Surrogate-model predictions

R3m InSe (0001)/P-3m1 SnS2 (0001) junction by estimated r2SCAN+rVV10 → work of separation 0.2 J/m²
Fm-3m Ir (100)/Fd-3m ZnGa2O4 (100) junction by estimated r2SCAN+rVV10 (remark: this method failed a lab check: work of separation) → work of separation 2.43 J/m²
P6_3/mmc Sr (10-10)/P4/mbm Nb3B2 (111) junction by estimated r2SCAN+rVV10 → work of separation 2.25 J/m²
Zr (0001) coating on Si3N4 (0001) (α-silicon nitride structure) by estimated r2SCAN+rVV10 (remark: this method failed its lab check) → work of separation 3.33 J/m²
Pm-3m CsPbCl3 (100)/P4/nmm LaSF (001) junction by estimated r2SCAN+rVV10 → work of separation 0.6 J/m²
I4/m Hf5Te4 (110)/Fm-3m Cu (110) junction by estimated r2SCAN+rVV10 → work of separation 1.97 J/m²
Pn-3m Cu2O (110)/I4/mmm SnF4 (001) junction by estimated r2SCAN+rVV10 → work of separation 0.68 J/m²
P2_1/c Sr2B2O5 (001)/P6_3mc AlN (11-20) junction by estimated r2SCAN+rVV10 → work of separation 1.41 J/m²
Fm-3m RbF (100)/R-3m RbLuSe2 (11-20) junction by estimated r2SCAN+rVV10 → work of separation 0.47 J/m²
P4_2/mnm MgF2 (100)/P2_1/m ZrS3 (001) junction by estimated r2SCAN+rVV10 → work of separation 0.18 J/m²
Im-3m W(111) on I4/mmm TiAl3(101) by estimated r2SCAN+rVV10 → work of separation 4.62 J/m²
C2/m HgCdO2(100) on Fm-3m SrTe(100) by estimated r2SCAN+rVV10 → work of separation 0.97 J/m²